Approximate values from a learned model for materials that may not exist (not simulated directly)

## α-In2Se3 monolayer (tetrahedral In down) supported on Ag(100)
ML-r2SCAN+rVV10 with HSE06 band edges results
remark: this method failed a lab check
Schottky barrier height for electrons: 0.12 eV

## WSi2N4 monolayer supported on IrO2(110)
ML-r2SCAN+rVV10 with HSE06 band edges results
remark: this method failed a lab check
Schottky barrier height for electrons: 2.16 eV

## monolayer GaS on CoSi2(111)
ML-r2SCAN+rVV10 with HSE06 band edges results
remark: this method failed a lab check
Schottky barrier height for electrons: 1.58 eV

## MoS2 monolayer supported on Ta(111)
ML-r2SCAN+rVV10 with HSE06 band edges results
remark: this method failed a lab check
Schottky barrier height for electrons: 0.70 eV

## monolayer WSe2 on AuAl2(111)
ML-r2SCAN+rVV10 with HSE06 band edges results
remark: this method failed a lab check
Schottky barrier height for electrons: 0.73 eV

## monolayer WSSe (S side down) on Ru(10-11)
ML-r2SCAN+rVV10 with HSE06 band edges results
remark: this method failed a lab check
Schottky barrier height for electrons: 0.74 eV

## BiOCl monolayer supported on Ti(10-11)
ML-r2SCAN+rVV10 with HSE06 band edges results
remark: this method failed a lab check
Schottky barrier height for electrons: 0.50 eV

## HfSe2 monolayer supported on TiS2
ML-r2SCAN+rVV10 with HSE06 band edges results
remark: this method failed a lab check
Schottky barrier height for electrons: 1.03 eV

## monolayer α-In2Se3 (tetrahedral In down) on Cu(100)
ML-r2SCAN+rVV10 with HSE06 band edges results
remark: this method failed a lab check
Schottky barrier height for electrons: 0.21 eV

## monolayer Bi2Se3 on Pd(111)
ML-r2SCAN+rVV10 with HSE06 band edges results
remark: this method failed a lab check
Schottky barrier height for electrons: -0.49 eV

## monolayer MoSSe (S side down) on Ru(11-20)
ML-r2SCAN+rVV10 with HSE06 band edges results
remark: this method failed a lab check
Schottky barrier height for electrons: 0.85 eV

## SnSe monolayer supported on Al(110)
ML-r2SCAN+rVV10 with HSE06 band edges results
remark: this method failed a lab check
Schottky barrier height for electrons: 0.58 eV

## PdSe2 monolayer supported on IrO2(110)
ML-r2SCAN+rVV10 with HSE06 band edges results
remark: this method failed a lab check
Schottky barrier height for electrons: 1.27 eV

## monolayer h-BN on ZrSiTe
ML-r2SCAN+rVV10 with HSE06 band edges results
remark: this method failed a lab check
Schottky barrier height for electrons: 3.74 eV

## InSe monolayer supported on Hf(0001)
ML-r2SCAN+rVV10 with HSE06 band edges results
remark: this method failed a lab check
Schottky barrier height for electrons: 0.98 eV

## monolayer SnS on TiC(100)
ML-r2SCAN+rVV10 with HSE06 band edges results
remark: this method failed a lab check
Schottky barrier height for electrons: 1.35 eV

## HfS2 monolayer supported on VN(100)
ML-r2SCAN+rVV10 with HSE06 band edges results
remark: this method failed a lab check
Schottky barrier height for electrons: 0.26 eV

## WS2 monolayer supported on Ti2CCl2
ML-r2SCAN+rVV10 with HSE06 band edges results
remark: this method failed a lab check
Schottky barrier height for electrons: 0.94 eV

## ZrSe3 monolayer supported on Os(10-10)
ML-r2SCAN+rVV10 with HSE06 band edges results
remark: this method failed a lab check
Schottky barrier height for electrons: 0.19 eV

## Bi2Te3 monolayer supported on Ca2N
ML-r2SCAN+rVV10 with HSE06 band edges results
remark: this method failed a lab check
Schottky barrier height for electrons: -0.77 eV

## antimonene monolayer supported on Cu(110)
ML-r2SCAN+rVV10 with HSE06 band edges results
remark: this method failed a lab check
Schottky barrier height for electrons: 0.67 eV

## PdSe2 monolayer supported on Ag(111)
ML-r2SCAN+rVV10 with HSE06 band edges results
remark: this method failed a lab check
Schottky barrier height for electrons: 0.72 eV

## SnO monolayer supported on Ir(111)
ML-r2SCAN+rVV10 with HSE06 band edges results
remark: this method failed a lab check
Schottky barrier height for electrons: 1.73 eV

## BiOCl monolayer supported on Os(0001)
ML-r2SCAN+rVV10 with HSE06 band edges results
remark: this method failed a lab check
Schottky barrier height for electrons: -0.11 eV